ML-DFT (r2SCAN) gives Ag2CdTiTe2Se2 (P1) a K0 of 39.2 GPa.
ML-DFT (r2SCAN) predicts that a (0001)-oriented surface of gallium tin tantalum oxide GaSnTaO6 (P-31c) (from the bulk band edges) has an ionization energy of 8.14 eV.
ML-r2SCAN+U+rVV10 predicts that ScNb3O9 (C2/c) (remark: without LO-TO splitting) has an ω_max(Γ) of 967 1/cm.
ML-r2SCAN+rVV10 with HSE06 band edges predicts that the Na(110)/Ga2O3(0001) (corundum type) interface has an n-SBH of 0.39 eV.
ML-r2SCAN+D3 predicts that amorphous Te35Sb25Ge17Se16As7 (remark: a learned potential made the glass) has an energy of formation (E_form) of -0.01 eV atom⁻¹.
ML-r2SCAN+rVV10 predicts that the cesium sodium silver selenide CsNaAg2Se2 (P-3m1) has a valence-band hole effective mass of 0.48 m₀.
ML-DFT (r2SCAN) gives amorphous SiO2/HfO2 with a mixed-oxide dipole layer (75% Pr, 25% Sr) (remark: a learned potential made the glass; this method failed a lab check; the HfO2 is largely crystalline) a threshold voltage shift of -0.798 V.
an ML model of a dielectric-dependent hybrid+SOC gives the β-AlxIn1−xGaO3 (x = 0.5)/β-Al1.5In0.25Ga0.25O3 heterojunction (substrate: β-Al1.25In0.25Ga0.5O3(010)) (remark: this method failed a lab check) a valence-band edge of β-Al0.5In0.5GaO3 above that of β-Al1.5In0.25Ga0.25O3 of 0.46 eV.
ML-r2SCAN+rVV10 predicts that amorphous Co48Nb26Y20B6 oxide (remark: a learned potential made the glass) has a density ρ of 5.06 g/cm³.
ML-r2SCAN+rVV10 predicts that TiSi4O10 (P-421m) has a modulus of rigidity (G) of 54 GPa.
ML-DFT (r2SCAN) gives the (120) surface of BeInScTe4 (Pnma) a surface formation energy of 0.33 J m⁻².
ML-r2SCAN with hybrid band edges gives amorphous Mg0.7Si0.3O0.95N0.24 on 4H-SiC (remark: a learned potential made the glass; this method failed a lab check) a CBO (Mg0.7Si0.3O0.95N0.24 relative to 4H-SiC) of 0.66 eV.
ML-DFT (r2SCAN) gives a (001)-oriented surface of Bi3O2S2Cl (I4mm) (from the bulk band edges) an ionization energy of 5.99 eV.
ML-DFT (r2SCAN) gives the manganese nickel oxide MnNiO2 (Pmc21) a K0 of 150 GPa.
ML-r2SCAN, quasi-harmonic to first order gives PtSi2As4 (P-1) a direction-averaged linear expansion coefficient αL(300 K) computed with the r2SCAN functional of 6.3 10⁻⁶/K.
ML-r2SCAN+rVV10 predicts that the barium yttrium telluride BaY4Te6 (Cmcm) has a predicted energy band gap of 0.00 eV.